| Crystal | Space group | Functional | Formation energy from the elements [eV per atom] |
|---|---|---|---|
| CH2BPS | No. 156 | ML-r²SCAN+rVV10 | -0.20 |
| Mg3Bi2Sn3O12 | P-6m2 | ML-r²SCANh | -1.95 |